Estimated by a model fitted to DFT

4H-SiC, Mg–Mn complex (Mg$_{Si}$–Mn$_{i}$) / ML-predicted HSE / E$_{b}$ (positive means attraction) for (Mg$_{Si}$-Mn$_{i}$)$^{-1}$ from Mg$_{Si}^{-2}$ + Mn$_{i}^{+1}$: 1.91 eV
CdTe, N–P complex (N$_{Te}$–P$_{Te}$) / ML-estimated HSE / E$_{b}$ (positive means attraction) for E$_{F}$ at the VBM: 0.6 eV
hexagonal La$_{2}$O$_{3}$, C–F complex (C$_{O}$–F$_{O}$) / ML-predicted HSE / E$_{b}$ (positive means attraction) for (C$_{O}$-F$_{O}$)$^{+5}$ from C$_{O}^{+4}$ + F$_{O}^{+1}$: -0.46 eV
diamond cubic Si in Fd-3m, Ag on Si's site next to Se on Si's site / ML-predicted HSE / E$_{b}$ (positive means attraction) for (Ag$_{Si}$-Se$_{Si}$)$^{0}$ from Ag$_{Si}^{-1}$ + Se$_{Si}^{+1}$: 2.13 eV
α-SnO in P4/nmm, Nb on Sn's site next to interstitial Be / ML-HSE / E$_{b}$ (positive means attraction) for (Nb$_{Sn}$-Be$_{i}$)$^{+3}$ from Nb$_{Sn}^{+1}$ + Be$_{i}^{+2}$: -0.37 eV
rutile GeO$_{2}$ in P4$_{2}$/mnm, C–Y complex (C$_{Ge}$–Y$_{Ge}$) / ML-predicted HSE / E$_{b}$ (positive means attraction) for E$_{F}$ at midgap: 0.78 eV
wurtzite ZnO in P63mc, Sr on Zn's site next to interstitial H / ML-predicted HSE / E$_{b}$ (positive means attraction) for E$_{F}$ at midgap: 0.23 eV
AlN, Mn–Y complex (Mn$_{Al}$–Y$_{Al}$) / estimated HSE / E$_{b}$ (positive means attraction) for (Mn$_{Al}$-Y$_{Al}$)$^{0}$ from Mn$_{Al}^{0}$ + Y$_{Al}^{0}$: 0.21 eV
zircon (ZrSiO$_{4}$), Nb–H complex (Nb$_{Zr}$–H$_{i}$) / ML-estimated HSE / E$_{b}$ (positive means attraction) for (Nb$_{Zr}$-H$_{i}$)$^{-1}$ from Nb$_{Zr}^{0}$ + H$_{i}^{-1}$: 0.48 eV
InP, B–N complex (B$_{In}$–N$_{P}$) / ML-HSE / E$_{b}$ (positive means attraction) for neutral pair from neutral constituents: -0.3 eV
alpha-quartz SiO$_{2}$, Ba–Cu complex (Ba$_{Si}$–Cu$_{i}$) / surrogate HSE / E$_{b}$ (positive means attraction) for (Ba$_{Si}$-Cu$_{i}$)$^{-1}$ from Ba$_{Si}^{-2}$ + Cu$_{i}^{+1}$: 3 eV
C in Fd$\bar{3}$m, Sb–Cu complex (Sb$_{C}$–Cu$_{i}$) / estimated HSE / E$_{b}$ (positive means attraction) for (Sb$_{C}$-Cu$_{i}$)$^{+2}$ from Sb$_{C}^{+1}$ + Cu$_{i}^{+1}$: -1.23 eV
bixbyite In$_{2}$O$_{3}$ in Ia$\bar{3}$, Be–In complex (Be$_{In}$–In$_{O}$) / ML-estimated HSE / E$_{b}$ (positive means attraction) for (Be$_{In}$-In$_{O}$)$^{+2}$ from Be$_{In}^{-1}$ + In$_{O}^{+3}$: 3.36 eV
zincblende SiGe in F$\bar{4}$3m, C–vacancy complex (C$_{Ge}$–V$_{Ge}$), alloy in an ordered configuration / estimated HSE / E$_{b}$ (positive means attraction) for (C$_{Ge}$-V$_{Ge}$)$^{-1}$ from C$_{Ge}^{0}$ + V$_{Ge}^{-1}$: 0.23 eV
GaAs, P–S complex (P$_{As}$–S$_{As}$) / surrogate HSE / E$_{b}$ (positive means attraction) for (P$_{As}$-S$_{As}$)$^{+1}$ from P$_{As}^{0}$ + S$_{As}^{+1}$: -0.01 eV
monoclinic Ga$_{2}$O$_{3}$, Cd–Hf complex (Cd$_{Ga}$–Hf$_{Ga}$) / ML-estimated HSE / E$_{b}$ (positive means attraction) for Fermi level at the host's own trapped hole's level: -0.16 eV
alpha-Al$_{2}$O$_{3}$ in R$\bar{3}$c, Se–Zr complex (Se$_{O}$–Zr$_{Al}$) / ML-estimated HSE / E$_{b}$ (positive means attraction) for (Se$_{O}$-Zr$_{Al}$)$^{+4}$ from Se$_{O}^{+3}$ + Zr$_{Al}^{+1}$: -0.87 eV
bixbyite Y$_{2}$O$_{3}$, P–Li complex (P$_{Y}$–Li$_{i}$) / surrogate HSE / E$_{b}$ (positive means attraction) for (P$_{Y}$-Li$_{i}$)$^{-1}$ from P$_{Y}^{-2}$ + Li$_{i}^{+1}$: 1.45 eV
GaN, Be–La complex (Be$_{Ga}$–La$_{Ga}$) / estimated HSE / E$_{b}$ (positive means attraction) for (Be$_{Ga}$-La$_{Ga}$)$^{+1}$ from Be$_{Ga}^{0}$ + La$_{Ga}^{+1}$: 1.04 eV
β-Si3N4 in P63/m, Ge on Si's site next to Sr on Si's site / ML-predicted HSE / E$_{b}$ (positive means attraction) for neutral pair from neutral constituents: 0.26 eV
tungstenite (WS$_{2}$) in P6$_{3}$/mmc, Se–H complex (Se$_{S}$–H$_{i}$) / ML-estimated HSE / E$_{b}$ (positive means attraction) for E$_{F}$ at the CBM: 0.06 eV
monoclinic ZrO$_{2}$ in P2$_{1}$/c, vacancy–vacancy complex (V$_{O}$–V$_{O}$) / ML-predicted HSE / E$_{b}$ (positive means attraction) for (V$_{O}$-V$_{O}$)$^{+4}$ from V$_{O}^{+2}$ + V$_{O}^{+2}$: -0.45 eV
2H-MoS$_{2}$ in P6$_{3}$/mmc, Re–Sb complex (Re$_{Mo}$–Sb$_{Mo}$) / estimated HSE / E$_{b}$ (positive means attraction) for neutral pair from neutral constituents: 1.37 eV
CuAu-I ordered InGaAs2 in P-4m2, Se on As's site next to Ti on In's site, an ordered alloy / ML-HSE / E$_{b}$ (positive means attraction) for E$_{F}$ at the VBM: -0.45 eV
MgO, Nb–Cr complex (Nb$_{Mg}$–Cr$_{i}$) / estimated HSE / E$_{b}$ (positive means attraction) for (Nb$_{Mg}$-Cr$_{i}$)$^{+3}$ from Nb$_{Mg}^{+2}$ + Cr$_{i}^{+1}$: -0.41 eV
HfZrO4 in Pc, Si on O's site next to Ta on Hf's site, an ordered alloy / ML-HSE / E$_{b}$ (positive means attraction) for (Si$_{O}$-Ta$_{Hf}$)$^{+7}$ from Si$_{O}^{+6}$ + Ta$_{Hf}^{+1}$: -0.33 eV
GaSb, Be–C complex (Be$_{Ga}$–C$_{Ga}$) / ML-HSE / E$_{b}$ (positive means attraction) for (Be$_{Ga}$-C$_{Ga}$)$^{0}$ from Be$_{Ga}^{-1}$ + C$_{Ga}^{+1}$: 0.19 eV
baddeleyite-type HfO$_{2}$, Li–Zr complex (Li$_{Hf}$–Zr$_{Hf}$) / ML-estimated HSE / E$_{b}$ (positive means attraction) for neutral pair from neutral constituents: 0.06 eV
rutile SnO$_{2}$ in P4$_{2}$/mnm, F–Si complex (F$_{O}$–Si$_{Sn}$) / ML-estimated HSE / E$_{b}$ (positive means attraction) for (F$_{O}$-Si$_{Sn}$)$^{+1}$ from F$_{O}^{+1}$ + Si$_{Sn}^{0}$: 0.43 eV
Ge, B–F complex (B$_{Ge}$–F$_{i}$) / ML-HSE / E$_{b}$ (positive means attraction) for (B$_{Ge}$-F$_{i}$)$^{0}$ from B$_{Ge}^{-1}$ + F$_{i}^{+1}$: 0.72 eV
zinc-blende ZnS in F-43m, Al on Zn's site next to interstitial Li / surrogate HSE / E$_{b}$ (positive means attraction) for E$_{F}$ at the VBM: -0.44 eV
GaP, B–Be complex (B$_{Ga}$–Be$_{i}$) / estimated HSE / E$_{b}$ (positive means attraction) for (B$_{Ga}$-Be$_{i}$)$^{0}$ from B$_{Ga}^{0}$ + Be$_{i}^{0}$: 0.71 eV